Approximate values: calculated results with some random noise added.

For sample 7 of silicon contacted by amorphous Ti<sub>0.50</sub>Si<sub>0.50</sub> with the Si atom at site 2 of plane 2 (adjacent to 1 Ti and 4 Si) replaced by Sb, the approximate HSE06 with spin–orbit coupling n-SBH change is -0.33 eV.
In this work, the n-SBH change for S substituting for Si in plane 4 (site 6, 4 Si neighbors) at the a-Ti<sub>0.50</sub>Si<sub>0.50</sub>/Si interface, wide sample 8 at the approximate HSE06 (VASP, unrelaxed) level is about -0.47 eV.
The approximate HSE06 with spin–orbit coupling functional places the n-SBH change for the antimony dopant replacing germanium at site 3 of atomic plane 4 (coordinated by 2 Ge and 2 Si) at the interface between Si<sub>0.5</sub>Ge<sub>0.5</sub> and amorphous Ti<sub>0.50</sub>(Si,Ge)0.50, sample 22 at -0.76 eV.
Note on sample 23 of silicon contacted by amorphous Ti<sub>0.50</sub>Si<sub>0.50</sub> with the Si atom at site 1 of plane 1 (adjacent to 1 Ti and 4 Si) replaced by In: n-SBH change with approximate HSE06 with spin–orbit coupling is about 0.00 eV.
Modelling sample 3 of the Si/amorphous Ti<sub>0.50</sub>Si<sub>0.50</sub> junction with Si replaced by In at site 1 of the film (neighbour shell of 4 Ti and 3 Si) with approximate r2SCAN (Ansatz, on VASP's structure), one finds that the n-SBH change is 0.02 eV.
Based on approximate r2SCAN (VASP, relaxed), the n-SBH change for the Ga-doped a-Ti<sub>0.33</sub>Si<sub>0.67</sub>/Si contact (sample 1, dopant on Si site 4 in plane 4, with 4 Si neighbors) is estimated at 0.50 eV.
[approximate r2SCAN (VASP, relaxed)] The n-SBH change for B substituting for Si in plane 4 (site 8, 4 Si neighbors) at the a-Ti<sub>0.50</sub>Si<sub>0.50</sub>/Si interface, wide sample 7 is about 0.3 eV.
According to approximate HSE06 with spin–orbit coupling, the n-SBH change for Sb in a void on the film side of the a-Ti<sub>0.50</sub>(Si,Ge)0.50/Si<sub>0.5</sub>Ge<sub>0.5</sub> interface (sample 14, site 1, coordinated by 1 Ti, 4 Ge and 5 Si) equals 0.39 eV.
Within the approximate r2SCAN (VASP, relaxed) approximation, the n-SBH change for sample 1 of the Si/amorphous Ti<sub>0.50</sub>Si<sub>0.50</sub> junction with Si replaced by Ga at site 5 of the film (neighbour shell of 5 Ti and 3 Si) takes the value -0.02 eV.
Within the approximate HSE06 with spin–orbit coupling approximation, the n-SBH change for sample 1 of the Ge/amorphous Ti<sub>0.50</sub>Ge<sub>0.50</sub> junction with Ge replaced by As at site 3 of the film (neighbour shell of 5 Ti and 2 Ge) takes the value about 0.0 eV.
Density functional theory with approximate r2SCAN (VASP, relaxed) puts the n-SBH change for sample 6 of silicon contacted by amorphous Ti<sub>0.50</sub>Si<sub>0.50</sub> with the Si atom at site 2 of plane 1 (adjacent to 2 Ti and 3 Si) replaced by Ga at 0.04 eV.
We report the approximate HSE06 (VASP, unrelaxed, k points: 2) n-SBH change for sample 4 of silicon contacted by amorphous Co<sub>0.50</sub>Si<sub>0.50</sub> with the Si atom at site 3 of plane 1 (adjacent to 3 Co and 2 Si) replaced by B as 0.38 eV.
